# Learned estimates of DFT results for possibly hypothetical materials

ML-r²SCAN on a learned potential's paths run on RaY2O4 (space group Pnma, #62), O diffusion via vacancies, ion charge: -2, path: the easiest finished: barrier height for migration = 0.60 eV